Machine-learning estimates, not calculations

- ZrRh₃(100)/Hf₅Ge₃(101̄0): ML-r2SCAN+rVV10 work of separation 5.5 J/m^2
- Co₂MnSn(110)/FeRh(110): ML-r2SCAN+rVV10 work of separation 4 J/m^2